| compound | symmetry | theory | predicted electronic band gap [eV] |
|---|---|---|---|
| BaLa6Sc4GaRh2 | P2_1/m | ML-r²SCAN | 0.00 |